Formula, Theory, Film–substrate separation [Å]
Rh(111) on ZrN(001) (rock salt structure), ML-r2SCAN+rVV10, 2.3
CoAl(110) on a Ti-terminated Ti2SC(0001) (211 MAX structure) substrate, ML-r2SCAN+rVV10, 2.3
Na(110) on TiSi2(111) (C49 structure), ML-r2SCAN+rVV10, 2.0
Re(0001) on a PtSi(011) (MnP structure) substrate, ML-r2SCAN+rVV10, 1.9
Ag(001) on an YSi(111) (CrB structure) substrate, ML-r2SCAN+rVV10, 2.0
Cu(001) on a KTaO3(110) (cubic perovskite structure) substrate, ML-r2SCAN+rVV10, 1.6
RuAl(110) on a LiTaO3(11−20) (lithium niobate structure) substrate, ML-r2SCAN+rVV10, 1.5
NiAl(110) on a Sr-terminated SrZrO3(101) (orthorhombic perovskite structure) substrate, ML-r2SCAN+rVV10, 2.5
Na(110) on a SnO(001) (litharge structure) substrate, ML-r2SCAN+rVV10, 3.1
Rh(001) on a B-terminated Ta2B(001) (CuAl2 structure) substrate, ML-r2SCAN+rVV10, 1.4
Pt(001) on a Ca-terminated CaZrO3(010) (orthorhombic perovskite structure) substrate, ML-r2SCAN+rVV10, 2.3
NiAl(110) on WO3(001) (monoclinic tungsten trioxide structure), ML-r2SCAN+rVV10, 1.4
Sb(0001) on a TiC(110) (rock salt structure) substrate, ML-r2SCAN+rVV10, 1.8
Fe(110) on a Si-terminated Ti3SiC2(0001) (312 MAX structure) substrate, ML-r2SCAN+rVV10, 1.9
Hf(0001) on a NbB(010) (CrB structure) substrate, ML-r2SCAN+rVV10, 2.2
Ni(111) on a B-terminated ZrB2(0001) (aluminium diboride structure) substrate, ML-r2SCAN+rVV10, 1.7